Sc4ZnGaO (Cmcm) by ML-r2SCAN → intraband plasma frequency 1.5 eV
Ru5Ir3 (No. 15), one ruthenium and one iridium atom with their lattice sites swapped, charge: 0 by ML-r2SCAN → formation energy of a close antisite pair 0.0 eV
amorphous Zr46Te36Y18 oxide by ML-r2SCAN (remark: a learned potential made the glass) → dielectric constant κ (static) 19
Sr3LaScN4 (No. 14), Zr at the Sc position by ML-r²SCAN with HSE06 band edges (remark: further charges may be stable) → (+/0) donor level above the valence band 2.1 eV
Ir (111)/SiC (10−10) (4H structure) stack by ML-r²SCAN+rVV10 (remark: this method failed a lab check) → separation work 3.6 J m⁻²
PrHg (110)/Ge (110) interface by ML-r²SCAN+rVV10 (remark: this method failed a lab check) → ideal work of separation (W_sep) 2.2 J m⁻²
KBi3O4Br2 (Amm2) by ML-r2SCAN (remark: without LO-TO splitting) → ω_max(Γ) 546 cm^-1
CaNb4O11 (P6322) by ML-HSE06 → E_f -2.9 eV atom⁻¹
amorphous SiCN:H (42 at.% Si, 20 at.% C, 19 at.% N and 19 at.% H, 2.388 g/cm3) by ML-r²SCAN+rVV10 (remark: a learned potential made the glass) → formation energy per atom -0.3 eV atom⁻¹
BaTe3Pb3SeO16 (No. 57), antisite Te on the Pb sublattice, in the growth regime where the defect forms most readily by ML-r²SCAN with HSE06 band edges (remark: further charges may be stable) → ΔH_f (E_F = E_VBM + E_g/2) 1.2 eV
Ca7Co6BAs2 (No. 123) by ML-r2SCAN → E_f -0.3 eV atom⁻¹
Cu2NFeS4 (No. 121) by ML-r²SCAN+rVV10 → estimated E_g 0.0 eV